Estimated by a model fitted to DFT

[estimated DFT-r2SCAN] tetragonal SrTiO3, interstitial F diffusion, q=-1: migration barrier = 1.08 eV
[ML-DFT-r2SCAN] orthorhombic YF3, interstitial Co diffusion, q=+3: migration barrier = 1.99 eV
[estimated DFT-HSE06] wurtzite GaN (P63mc), P on Ga's site next to interstitial Ga: binding energy (neutral defects, positive = bound) = 2.38 eV
[estimated DFT-r2SCAN] AlAs, interstitial Au diffusion, q=-1: migration barrier = 0.66 eV
[surrogate DFT-HSE06] ceria (CeO2) (Fm-3m), C on Ce's site next to Zn on Ce's site (remark: shallow levels aren't counted): trap level E_t − E_v (-4/-2) = 3.2 eV
[surrogate DFT-HSE06] InGaZnO4 (P2/m), As on In's site next to Mn on Zn's site, an ordered alloy: binding energy ((As_In–Mn_Zn)^+2 from As_In^+2 + Mn_Zn^0, positive = bound) = 0.08 eV
[ML-estimated DFT-r2SCAN] ordered zincblende SiGe, interstitial Pd diffusion, q=+2: migration barrier = 0.57 eV
[ML-DFT-HSE06] sinoite (Si2N2O), Ge-for-Si substitution next to a Se-for-O substitution: binding energy (neutral defects, positive = bound) = 0.46 eV
[surrogate DFT-HSE06] rutile GeO2 (P42/mnm, #136), F-for-O substitution next to the Cr interstitial (remark: shallow levels aren't counted): trap level E_t − E_v (+2/+3) = 2.19 eV
[ML-DFT-HSE06] MgO, V_Mg-mediated Fe_Mg diffusion, q=-2: migration barrier = 1.94 eV
[estimated DFT-HSE06] beta-Ga2O3 (C2/m, #12), Ti-for-Ga substitution next to a native Ga interstitial: binding energy (neutral defects, positive = bound) = 0.29 eV
[surrogate DFT-HSE06] monoclinic HfO2, Te-for-O substitution next to the Cr interstitial: binding energy ((Te_O–Cr_i)^-2 from Te_O^0 + Cr_i^-2, positive = bound) = 0.86 eV